crystal & method & remark & interface separation energy [J/m2] \\
\hline
Pbca PdS2(001) on P3221 SiO2(10-10) & ML-r2SCAN+rVV10 & this method failed a lab check & 0.79 \\
Pb₂ZrTiO₆(110) [perovskite (100)]/cubic TaN(100) & ML-r2SCAN+rVV10 & this method failed a lab check & 2.27 \\
BaZrO₃(110)/NiB(111) & ML-r2SCAN+rVV10 & this method failed a lab check & 1.63 \\
ZrRh₃(110)/La₂TiO₅(001), lattice match 2 & ML-r2SCAN+rVV10 & this method failed a lab check & 2.16 \\
P4/nmm Ba2OTe(001) on I-42d CuInSe2(110), fit 2 & ML-r2SCAN+rVV10 & this method failed a lab check & 0.39 \\
Zr₂N₂S(0001)/BaMg₂P₂(0001) & ML-r2SCAN+rVV10 & this method failed a lab check & 1.00 \\
BaCu₂O₂(001)/Rb₂Te(111) & ML-r2SCAN+rVV10 & this method failed a lab check & 0.67 \\
XeF₄(102̄)/CuInS₂(101), lattice match 2 & ML-r2SCAN+rVV10 & this method failed a lab check & 1.57 \\